intermetallic Y4PtBi3 (P4/mmm) | ML-r2SCAN meta-GGA | volume-normalised absorption cross-section of a small spherical particle in water over 700–1350 nm 7.22 μm²/μm³
NiAu4 (I4/mmm) | ML-r2SCAN meta-GGA | volume-normalised absorption cross-section of a small spherical particle in water over 700–1350 nm 3.77 μm²/μm³